ML estimates for possibly hypothetical materials (not simulated directly)

monoclinic Nb$_{3}$AgO$_{8}$ (Cm), (011) surface by ML-r2SCAN → specific surface energy 0.72 J m-2
rutile-type GeO$_{2}$(100) covered by AgMg(110) by ML-r2SCAN+rVV10 with HSE06 band edges → n-type barrier height -0.10 eV
orthorhombic CuYPbS$_{3}$ (Pnma), (001) surface by ML-r2SCAN+rVV10 → specific surface energy 0.52 J m-2
GaAs/Si$_{1-x}$Sn$_{x}$ (x = 0.0625) heterojunction on a (001) Ge substrate by ML-HSE06 + spin-orbit coupling (remark: this method failed a lab check) → band offset VBM(first layer) − VBM(second layer) -0.01 eV
orthorhombic GaSc$_{3}$Te$_{6}$ (Cmc2$_{1}$), Zr$_{Sc}$ defect by ML-HSE06 (remark: further charges may be stable) → charge-state transition level (0/+1) referenced to the VBM 1.04 eV
orthorhombic Fe$_{6}$Ga$_{3}$Mn$_{2}$Li$_{6}$B$_{3}$O$_{22}$ (Pbam), (011) surface by ML-r2SCAN+U → specific surface energy 1.05 J m-2
bilayer Nb$_{3}$IrS$_{8}$ by ML-r2SCAN+rVV10 (remark: this method failed a lab check) → work of separation 0.354 J m-2
cubic YPt$_{3}$(100)/hexagonal Sc$_{2}$O$_{2}$S(0001) contact by ML-r2SCAN+rVV10 with HSE06 band edges (remark: this method failed a lab check) → n-type barrier height 1.37 eV